PtPd14Ni [#38], neutral V_{Pt} defect, Pt-rich / ML-r2SCAN / E_f: 1.3 eV